Surrogate-model predictions

Task: estimate the estimated r2SCAN+rVV10 result for hexagonal TaSi2(0001) on a tetragonal NbIr(101) substrate.
Answer: interfacial work of separation 4.97 J/m²